Learned estimates of DFT results (not calculations)

[ML-r2SCAN+rVV10 with HSE06 band edges] orthorhombic CaSO4(001)/cubic Si(111) interface, lattice match 2: valence band step from Si to CaSO4 = -4.3 eV
[ML-r2SCAN+rVV10] Be2ZnSe2O [Cmcm]: electron band mass = 0.3 m_0
[ML-r2SCANh] Bi8Al14CrRuO36 [P1]: predicted band-gap energy = 1.8 eV
[ML-r2SCAN+rVV10 with HSE06 band edges] R-3m YOF(0001) on P42/mnm MgF2(100): valence band step from MgF2 to YOF = 3.2 eV
[ML-HSE06 on a learned potential's paths] GaAlAs2 [P-4m2], Al migration by the interstitial mechanism, charge: 3, path: the easiest: E_mig = 1.0 eV
[ML-r²SCAN] Ra7TiCo7Ni7Sb14 [P4/nmm]: predicted band-gap energy = 0.0 eV
[ML-r2SCAN+U] Al2V2O7 [C2/c], at 300 K: κ_lat without phonon-isotope scattering = 5 W/m·K
[an ML model of a learned potential] amorphous Al43K38Si19 oxide: dens. = 2.9 g cm⁻³